Surrogate-model predictions

[ML-estimated r2SCAN+rVV10] P-3m1 Sc2C(0001) on C2/c Nb2O5(100) (remark: this method failed a lab check: work of separation): ideal work of separation = 4.82 J m⁻²
[ML-estimated r2SCAN+rVV10] AgCoO2(0001) (P63/mmc) grown on RhF3(0001) (R-3c): ideal work of separation = 2.36 J m⁻²
[ML-estimated r2SCAN+rVV10] Ir3Ge7(100) (Im-3m) grown on CuI(100) (F-43m) (remark: this method failed a lab check: work of separation): ideal work of separation = 1 J m⁻²
[ML-estimated r2SCAN+rVV10] Fd-3m ZrW2(111) on P63/mmc Er(0001): ideal work of separation = 3.96 J m⁻²
[ML-estimated r2SCAN+rVV10] VIr3(110) (Pm-3m) grown on Ta3AlC2(0001) (P63/mmc): ideal work of separation = 6.32 J m⁻²
[ML-estimated r2SCAN+rVV10] Pm-3m LaPb3(100) on P42/nmc HfO2(100) (remark: this method failed a lab check: work of separation): ideal work of separation = 1.19 J m⁻²
[ML-estimated r2SCAN+rVV10] WC(10-10) (P-6m2) grown on HfZrO4(110) (P-1) [baddeleyite (110)] (remark: this method failed a lab check: work of separation): ideal work of separation = 1.47 J m⁻²
[ML-estimated r2SCAN+rVV10] I4/mmm TiAl3(001) on Fm-3m TiN(100): ideal work of separation = 2.05 J m⁻²
[ML-estimated r2SCAN+rVV10] Hf(0001) (P63/mmc) grown on AgAlS2(101) (I-42d) (remark: this method failed a lab check: work of separation): ideal work of separation = 2.63 J m⁻²
[ML-estimated r2SCAN+rVV10] ScGe(010) (Cmcm) grown on Nb3Sn(110) (Pm-3n): ideal work of separation = 2.91 J m⁻²
[ML-estimated r2SCAN+rVV10] ZrC(100) (Fm-3m) grown on Ba2SnO4(001) (I4/mmm) (remark: this method failed a lab check: work of separation): ideal work of separation = 0.64 J m⁻²
[ML-estimated r2SCAN+rVV10] VNi3(112) (I4/mmm) grown on Gd3NbO7(111) (Cmcm) (remark: this method failed a lab check: work of separation): ideal work of separation = 2.18 J m⁻²
[ML-estimated r2SCAN+rVV10] LiZn(110) (Fd-3m) grown on MgF2(101) (P42/mnm) (remark: this method failed a lab check: work of separation): ideal work of separation = 0.72 J m⁻²
[ML-estimated r2SCAN+rVV10] Fm-3m PbSe(110) on Pnma CaTiO3(001): ideal work of separation = 0.51 J m⁻²
[ML-estimated r2SCAN+rVV10] ZnGa2O4(110) (Fd-3m) grown on K2Te(110) (Fm-3m): ideal work of separation = 0.93 J m⁻²
[ML-estimated r2SCAN+rVV10] Dy(10-10) (P63/mmc) grown on PtGe2(010) (Pnnm): ideal work of separation = 3.23 J m⁻²